Estimates, from a fitted model

ML-estimated bandgap [eV]
Ni₀.₀₆Fe₀.₉₄F₃ = 3.7
Cs₁.₉₆K₀.₀₄Ni₃Se₄ = 1.0
CsVInS₃ = 1.3
KBi2AsS6 (P21) = 1.5
KLi₂BiS₃ = 2.0
Gd0.93Y0.07AsO4 = 5.7
Ti₂₄ScO₃₉ = 0.34
Cs₀.₆Rb₀.₄SnI₃ = 1.4